* Pd2Si on top of InGaP2(001): ML-r²SCAN areal energy density of the interface 0.91 J m⁻²
* ZrSi2 on ZnSe(001): ML-r²SCAN areal energy density of the interface -0.34 J m⁻²
* AuCu3 on top of Si(100): ML-r²SCAN areal energy density of the interface 0.76 J m⁻²
* Ta5B6 on top of β-Ga2O3(-201): ML-r²SCAN areal energy density of the interface 0.59 J m⁻²
* PtTe on top of AlGaAs2(001): ML-r²SCAN areal energy density of the interface 0.56 J m⁻²
* CuAl on BP(001): ML-r²SCAN areal energy density of the interface 1.42 J m⁻²
* Hf2Au on top of 3C-SiC(110): ML-r²SCAN areal energy density of the interface 1.47 J m⁻²
* Hf5Ga3 on InGaAs2(110): ML-r²SCAN areal energy density of the interface 0.07 J m⁻²
* Nb on top of BP(001): ML-r²SCAN areal energy density of the interface 0.56 J m⁻²
* Ti2AlN on CdS(10-10): ML-r²SCAN areal energy density of the interface -1.39 J m⁻²
* ScRe2 on top of CdS(10-10): ML-r²SCAN areal energy density of the interface -0.27 J m⁻²
* Ag3Sb on ZnS(110): ML-r²SCAN areal energy density of the interface 0.76 J m⁻²
* VSb2 on 3C-SiC(110): ML-r²SCAN areal energy density of the interface 2.23 J m⁻²
* Er3Si5 on top of BeTe(001): ML-r²SCAN areal energy density of the interface -0.03 J m⁻²
* PtGe2 on top of ZnS(110): ML-r²SCAN areal energy density of the interface 1.05 J m⁻²
* SrGe on top of InAlP2(110): ML-r²SCAN areal energy density of the interface -0.20 J m⁻²
* V2B3 on top of InGaP2(001): ML-r²SCAN areal energy density of the interface 1.54 J m⁻²
* VRh3 on top of 3C-SiC(110): ML-r²SCAN areal energy density of the interface 1.67 J m⁻²
* YAg on top of 4H-SiC(0001): ML-r²SCAN areal energy density of the interface 1.28 J m⁻²
* FeGe on N-terminated diamond(111): ML-r²SCAN areal energy density of the interface 4.71 J m⁻²
* Sn4As3 on top of 4H-SiC(0001): ML-r²SCAN areal energy density of the interface 1.56 J m⁻²
* MoIr on top of In2AsP(001): ML-r²SCAN areal energy density of the interface 0.99 J m⁻²
* Sc5Si3 on top of Si(100), with interfacial Hf: ML-r²SCAN areal energy density of the interface 0.60 J m⁻²
* Zr3Ga2 on 3C-SiC(001): ML-r²SCAN areal energy density of the interface 1.62 J m⁻²
* PdSn3 on top of 3C-SiC(110): ML-r²SCAN areal energy density of the interface 2.00 J m⁻²
* TaGe2 on Ge(111): ML-r²SCAN areal energy density of the interface 1.32 J m⁻²
* Be4B on top of GaAs(100): ML-r²SCAN areal energy density of the interface 1.40 J m⁻²
* GdB2 on GaP(110): ML-r²SCAN areal energy density of the interface 0.11 J m⁻²
* ZrSi2 on top of GaP(100): ML-r²SCAN areal energy density of the interface 0.14 J m⁻²
* LaRu2 on top of GaN(000-1): ML-r²SCAN areal energy density of the interface 0.16 J m⁻²
* Y2C on top of AlGaAs2(001): ML-r²SCAN areal energy density of the interface -1.53 J m⁻²
* Gd3Si5 on top of O-terminated diamond(111): ML-r²SCAN areal energy density of the interface -5.60 J m⁻²